amorphous Al73La18Sb9 oxide was studied in ML-r²SCAN (remark: a learned potential made the glass), where its predicted energy gap including band tails equals 3.76 eV.
a-Si<sub>19</sub>Te<sub>54</sub>S<sub>27</sub> was studied in ML-r²SCAN+D3 (remark: a learned potential made the glass), where its predicted electronic gap not counting tail states equals 1.32 eV.
a-Ga<sub>17</sub>As<sub>12</sub>Te<sub>61</sub>Se<sub>10</sub> was studied in ML-HSE (remark: a learned potential made the glass), where its predicted electronic gap not counting tail states equals 1.37 eV.
amorphous Si76Ta15Al9 oxide was studied in ML-HSE (remark: a learned potential made the glass), where its predicted energy gap including band tails equals 5.18 eV.
Within ML-HSE, amorphous Si22Sb13Te65 (remark: a learned potential made the glass) is found to have a predicted electronic gap not counting tail states of 1.63 eV.
Within ML-r²SCAN+D3, amorphous Ge16Sb8Te51S25 (remark: a learned potential made the glass) is found to have a predicted electronic gap not counting tail states of 1.19 eV.
amorphous La66Si25Ta9 oxynitride with 40% N was studied in ML-r²SCAN (remark: a learned potential made the glass), where its predicted energy gap including band tails equals 2.81 eV.
amorphous 43Al<sub>2</sub>O<sub>3</sub>-22.3Ta<sub>2</sub>O<sub>5</sub>-28.1SiO<sub>2</sub>-6.6TiO<sub>2</sub> (mol%) was studied in ML-r²SCAN (remark: a learned potential made the glass), where its predicted energy gap including band tails equals 3.56 eV.